Estimates, from a fitted model

For each compound: ML-estimated index of refraction; ML-estimated energy of formation [eV per atom]; ML-estimated band gap [eV]; ML-estimated Debye characteristic temperature [kelvins]
La0.96Ce0.04Br3 1.98 -2.4 4.92 179
SrSb₂F₈ 1.55 -2.9 5.35 244
Be3Al2Ge6O18 1.66 -2.5 6.54 602
CdH4WO6 1.78 -1.5 4.20 271
CaH₂Br₂O₇ 1.68 -0.8 5.12 304
HoRbNa₂F₆ 1.38 -3.6 9.77 312
Na₂Ag₂GeO₄ 1.83 -1.3 2.58 254
K₃PO₄ (TKP) [P6₃] 1.51 -2.5 6.05 343
F₂ 1.41 -0.22 6.13 157
(NH4)2SnBr6 1.82 -0.61 2.87 175
Mg₀.₉₈V₂Zn₀.₀₂O₆ [C2/m] 2.18 -2.6 2.33 436
KAlIrO4 1.87 -2.0 1.08 335
CuTi₃B₂O₁₀ 2.09 -2.8 2.55 569
Nb₀.₇₃Ta₀.₂₇AlO₄ [I4₁/amd] 2.02 -3.2 4.57 614
Ba₀.₇Cd₀.₃H₂ 2.07 -0.44 3.24 256
Ca₀.₅Ba₀.₅Si₂O₅ 1.62 -3.3 7.10 500
Li3HoAs2 3.57 -1.1 1.02 368
Rb3MnCdCl9 1.84 -1.7 2.04 174
AlAs₀.₅P₀.₅ [P6₃mc] 2.91 -0.71 2.26 440
CaH2O1.96Au0.04 1.59 -2.0 5.90 393
CsPr2Cd4P5 3.61 -0.76 1.10 253
CrZnS₄ 2.97 -0.68 1.48 328
Hg₂RbBr₃ 1.94 -1.0 2.86 102
BaI₂H₁₂O₆ 1.64 -1.2 4.43 214